Predictions of a model fitted to DFT (not simulated directly):

ML-r2SCAN+rVV10 with HSE06 band edges run on NaSmSe2 (R-3m), Ca on Na's site (remark: further charges may be stable; 4f levels left out) finished: (0/+1) level relative to the valence band maximum = 2.49 eV
ML-r2SCAN+rVV10 with HSE06 band edges run on Al2TeO2 (I41md), interstitial O (remark: further charges may be stable) finished: (0/+1) level relative to the valence band maximum = 0.43 eV
ML-r2SCAN with HSE06 band edges run on Ag2MgGeO4 (I-4), point defect N_O (remark: further charges may be stable) finished: (0/+1) level relative to the valence band maximum = 0.40 eV
ML-HSE06 run on beta-tellurium(VI) oxide, point defect F_O (remark: further charges may be stable) finished: (0/+1) level relative to the valence band maximum = 2.92 eV
ML-DD-RSH-CAM run on Sr2Zr3O8 (strontium zirconium oxide) (C2/m), point defect La_Sr (remark: further charges may be stable) finished: (0/+1) level relative to the valence band maximum = 6.33 eV
ML-r2SCAN with HSE06 band edges run on Cs3CdH5 (cesium cadmium hydride) (I4/mcm), point defect Ba_Cs (remark: further charges may be stable) finished: (0/+1) level relative to the valence band maximum = 3.21 eV
ML-HSE06 run on ZnGa2O4 (zinc gallium oxide) (Imma), point defect Si_Ga (remark: further charges may be stable) finished: (0/+1) level relative to the valence band maximum = 3.35 eV
ML-HSE06 run on trirutile Sb2MgO6, point defect F_O (remark: further charges may be stable) finished: (0/+1) level relative to the valence band maximum = 3.14 eV
ML-HSE06 run on MgZn3O4 (Cm), Al on Zn's site (remark: further charges may be stable) finished: (0/+1) level relative to the valence band maximum = 3.06 eV
ML-HSE06 run on Cd2TiSnSi2O10 (P-1), point defect Ni_Cd (remark: further charges may be stable) finished: (0/+1) level relative to the valence band maximum = 0.96 eV
ML-r2SCAN with HSE06 band edges run on Cu2CdGeSe4 (I-42m), Fe on Cu's site (remark: further charges may be stable) finished: (0/+1) level relative to the valence band maximum = 0.78 eV
ML-r2SCAN+rVV10 with HSE06 band edges run on Sr2AlGeP (P2_1/m), point defect Ti_Al (remark: further charges may be stable) finished: (0/+1) level relative to the valence band maximum = 0.32 eV